These calculated values have been blurred a little, so none is exact

The Si_As–Si_As complex in ZB GaAs was studied in approximate HSE06 hybrid DFT, where its (-/2-) double acceptor level above the valence band equals 0.36 eV.
Within approximate HSE06 hybrid DFT, F on O's site next to Ta on Hf's site in HfZrO4 (Pc) (an ordered alloy) is found to have a (2+/+) double donor level above the valence band of 4.08 eV.
The V_Ga–V_P complex in zinc-blende GaP was studied in approximate HSE06 hybrid DFT, where its (0/2-) transition level above the valence band equals 1.29 eV.
Within approximate HSE06 hybrid DFT, the Mg_Zn–V_In complex in InGaZnO4 (P2/m) (ordered alloy structure) (remark: the host may rearrange around Mg_Zn–v_In(0); Mg_Zn–v_In(-2) can rearrange into a lower defect; Mg_Zn–v_In can rearrange into a lower defect) is found to have a (0/2-) transition level above the valence band of 1.39 eV.